Estimated by a model fitted to DFT

diamond (C), Al substituting for C immediately neighbouring the Cl_C substitutional defect by ML-HSE06 → charge-conserving binding energy for Al_C(-1) + Cl_C(-1) → Al_C–Cl_C(-2) 1.15 eV
HfZrO4 (Pc), P_Zr-H_i pair, an ordered alloy by ML-HSE06 → neutral-state association energy 3.65 eV
crystalline InGaZnO4, with Ga and Zn ordered in rows, vacancy on the O sublattice adjacent to one Re atom in place of a host Ga atom by ML-estimated HSE06 → energy gain upon Re_Ga(+2) + v_O(+2) → Re_Ga–v_O(+4) -0.99 eV
4H-SiC, interstitial hydrogen paired with an extra, interstitial nickel atom by ML-HSE06 → pair binding energy for a Fermi level at the valence band's top -0.36 eV
α-quartz SiO2, Cu_i defect in the first coordination shell of the V_Si defect by ML-HSE06 → stabilization energy of the pair in v_Si(0) + Cu_i(+1) → v_Si–Cu_i(+1) 2.71 eV
α-Al2O3 (R-3c), B on Al's site next to Mo on Al's site by ML-estimated HSE06 → complex binding energy for total charge -1 0.75 eV
silicon, Cl on Si's site next to interstitial O by ML-HSE06 → binding energy for Cl_Si(0) + O_i(0) → Cl_Si–O_i(0) 0.81 eV
ferroelectric orthorhombic HfO2, Al_Hf-Lu_Hf pair by ML-HSE06 → binding energy (positive if they attract) (Fermi level at mid-gap) -0.04 eV